Task: estimate the ML-DFT-r2SCAN result for La₂AsBr₂ in R3̄m.
Answer: predicted band-gap energy 0.00 eV

Q: What does ML-DFT-r2SCAN give for intermetallic Ti₉Sn₆Ir₂ in P1̄?
A: The predicted band-gap energy is 0.00 eV.